These calculated values have been blurred a little, so none is exact

monoclinic HfO2, Zr_Hf-Cu_i complex; approximate HSE06; position of the +1/-1 level above the VBM: 4.17 eV
4H-SiC, C_Si-H_i complex; approximate HSE06; E(0/-1) − E_VBM: 3.05 eV
α-quartz SiO2, Hf on Si's site next to interstitial H; approximate HSE06; transition level above valence band (+1/-1): 4.22 eV